Estimates, from a fitted model

Columns: ML-estimated fundamental band gap [electron volts]; ML-estimated bulk modulus [GPa]; ML-estimated room-temperature thermal conductivity [W/(m K)]
MoSe₁.₉S₀.₁: 1.5 47 23.1
Cu₄MgSe₆Si₂: 2.1 72 0.99
In0.85Ga0.15AlN2: 3.0 170 16.1
CoS₄Sc₂: 1.6 80 3.16
Al₂Te₂.₅Se₀.₅: 2.2 30 1.96
F0.2Cl0.8: 3.4 6.5 1.21
As₄Ga₄HgS: 1.1 71 2.75
La₃LiSe₇Sn: 1.9 49 0.74
Nd₀.₉₄Gd₀.₀₆MnO₃: 1.2 150 2.71
CdCsNdSe₃: 2.5 24 0.79
Cs₃S₁₃Te₃V: 1.7 16 0.60
BrPSr₂: 2.3 34 2.04
Cm As₃Ge₃Ni: 0.49 80 8.5
As₂KO₇Y: 5.0 52 2.28
I4̄3d Eu₃Ag₂Sn₂S₀.₀₈Se₇.₉₂: 1.7 41 0.62
AlSnAsSe: 1.0 36 4.66